Within ML-hybrid DFT (HSE06), amorphous As28Al14Te58 (remark: a learned potential made the glass) is found to have an estimated gap without tail states of 1.5 eV.

glassy silicon aluminum oxynitride (Si0.71Al0.29O1.419N0.291) was studied in ML-DFT (r2SCAN) (remark: a learned potential made the glass), where its estimated gap with tail states equals 4.0 eV.

glassy Si0.47Ta0.27Sc0.26Ox was studied in ML-DFT (r2SCAN) (remark: a learned potential made the glass), where its estimated gap with tail states equals 4.0 eV.

amorphous Si53Ta31La16 oxide was studied in ML-DFT (r2SCAN) (remark: a learned potential made the glass), where its estimated gap with tail states equals 4.0 eV.